Estimates for ideal, clean interfaces

We ran ML-estimated r2SCAN+rVV10 on tetragonal Ba2PbO4(001) with a bcc Li(110) overlayer (remark: this method failed a lab check: work of separation) and found that its work per unit area to separate the interface into two free surfaces is 1.7 J/m^2.